Estimated by a model fitted to DFT

Formula & Symmetry & System & Method & Result \\
\hline
3C-SiC & - & Be on C's site next to Co on C's site & estimated HSE06 & neutral binding energy 2.22 eV \\
beta-Ga2O3 & C2/m & substitutional S on the O sublattice next to a Cr atom at an interstitial site & ML-predicted HSE06 & binding energy for E_F pinned at the conduction band's bottom 0.14 eV \\